Surrogate-model predictions

compound	symmetry	system	functional	result
o-HfO2	Pca21	Si substitutional on Hf adjacent to a C substitutional on Hf	estimated HSE06	association energy (> 0 is attractive) for neutral defects 1.23 eV
wurtzite GaN	P63mc	Na on Ga's site next to P on Ga's site	ML-predicted HSE06	association energy (> 0 is attractive) for (Na_{Ga}-P_{Ga})^{0} formed from Na_{Ga}^{2-} + P_{Ga}^{2+} 2.16 eV